# Surrogate-model predictions for materials that may not exist (not simulated directly)

ML-r²SCAN gives the orthorhombic W2Pd3Pt(001) surface (space group Pmm2) a WF of 5.03 eV.